Predictions of a model fitted to DFT (not simulated directly)

triclinic MnSc2Hf2RaO10 (P-1) by ML-r2SCAN+U → estimated band gap Eg 2.57 eV
CuSc4In5 (P4/mmm) by ML-r2SCAN meta-GGA → bulk modulus B0 75 GPa